Ba6CaHf(BO3)6 [R-3], Al on Hf's site, in the growth that favours it most
functional: ML-r2SCAN with HSE06 band edges
remark: further charges may be stable
E_form (E_F at midgap): -0.94 eV

orthorhombic MgSeO3 [Pnma, orthorhombic], C atom occupying an O lattice site (CO), optimal growth conditions for forming the defect
functional: ML-r2SCAN with HSE06 band edges
remark: further charges may be stable
E_form (E_F at midgap): 6.88 eV

tetragonal Al2SbP [I-42d, tetragonal], H interstitial (H_i)
functional: an ML model of the study of a defect (r2SCAN, against HSE06's band edges)
remark: further charges may be stable
ΔH_f of the defect at E_F = E_VBM + E_g/2 in its most favorable growth limit: 1.75 eV

orthorhombic SrHgVO4 [Cmcm, orthorhombic], Hg-on-Sr antisite (Hg_Sr), optimal growth conditions for forming the defect
functional: ML-r2SCAN with HSE06 band edges
remark: further charges may be stable
E_form (E_F at midgap): 0.93 eV

rhombohedral HgGa4P4Se [R3m, rhombohedral], C atom occupying a P lattice site (CP), optimal growth conditions for forming the defect
functional: ML-r2SCAN with HSE06 band edges
remark: further charges may be stable
E_form (E_F at midgap): 2.23 eV

trigonal Ca2Bi2Se5 [P-3m1, trigonal], Ho atom occupying a Bi lattice site (HoBi), optimal growth conditions for forming the defect
functional: ML-r2SCAN+rVV10 with HSE06 band edges
remark: further charges may be stable
E_form (E_F at midgap): 0.11 eV

monoclinic YAl3N4 [Cm, monoclinic], Co atom occupying an Al lattice site (CoAl)
functional: an ML model of the study of a defect (r2SCAN, against HSE06's band edges)
remark: further charges may be stable
ΔH_f of the defect at E_F = E_VBM + E_g/2 in its most favorable growth limit: 1.51 eV

cubic In4GeS4 [Pa-3, cubic], Bi atom occupying a S lattice site (BiS)
functional: an ML model of the study of a defect (r2SCAN, against HSE06's band edges)
remark: further charges may be stable
ΔH_f of the defect at E_F = E_VBM + E_g/2 in its most favorable growth limit: 1.27 eV